Approximate values from a learned model (not first-principles results).

We ran ML-r2SCAN with HSE06 band edges on Al on the Li site (Al_Li) in LiAl5S8 [P-42m, tetragonal] (remark: further charges may be stable) and found that its (1+/0) thermodynamic transition level above the valence band edge is 2.94 eV.
We ran ML-r2SCAN with HSE06 band edges on a Si-for-Sb substitution (Si_Sb) in BaSn2Bi2Sb2S12O [P-3, trigonal] (under the most favorable growth conditions for the defect) (remark: further charges may be stable) and found that its defect formation energy at mid-gap is 1.60 eV.
When the InxGa1−xSb (x = 0.1875)–AlxGa1−xSb (x = 0.625) heterointerface, coherently strained to (110)-oriented InP is calculated with ML-HSE06 with spin–orbit coupling (remark: this method failed a lab check), the conduction band step from In0.1875Ga0.8125Sb to Al0.625Ga0.375Sb is 0.15 eV.
We ran ML-r2SCAN on the NiTi4O10 (100) surface [I41/a, tetragonal] and found that its IP is 7.42 eV.
We ran ML-HSE06 on the (1-11) surface of Rb7TlGe7SiTe12 [P1] (from the bulk band edges) and found that its IP is 4.46 eV.
We ran ML-r2SCAN+U on WSO4 [Pmc21, orthorhombic] and found that its B_0 is 56 GPa.
We ran ML-r2SCAN+rVV10 on Ag/Cs site exchange in Cs7Ag36Te22 [Fm-3m, cubic] (charge: 0) and found that its energy cost of swapping two nearby atoms is 1.96 eV.
We ran ML-r2SCAN+rVV10 on amorphous Hf94Y6 oxynitride with 41% N (remark: a learned potential made the glass) and found that its Young's modulus is 161 GPa.
When the HoTe(100)/AlGaN2(010) [wurtzite (10-10)] interface is calculated with ML-r2SCAN+rVV10 with HSE06 band edges (remark: this method failed a lab check; 4f levels left out), the barrier height Φ_Bn is 1.66 eV.
We ran ML-r2SCAN+U+rVV10 on SnV2F12 [P-1, triclinic] and found that its E_form is -2.85 eV atom⁻¹.
We ran ML-r2SCAN+rVV10 on K4YNp3S8 [R-3m] and found that its hole effective mass is 1.08 m_0.
When strontium thioaluminate [I4mm, tetragonal] is calculated with ML-HSE06, the predicted bandgap energy is 4.62 eV.
When Nb6CrPt [I4/mmm, tetragonal] is calculated with ML-r2SCAN, the E_form is -0.13 eV atom⁻¹.
When Li3Mg2B3S10 [P63/mmc] is calculated with ML-HSE06, the total (electronic + ionic) dielectric constant is 7.6.
We ran ML-r2SCAN on the CrFe2GaN (100) surface [I-4m2, tetragonal] and found that its work function is 4.22 eV.
When LuScFe10 [Pmmm, orthorhombic] is calculated with ML-r2SCAN, the E_form is -0.02 eV atom⁻¹.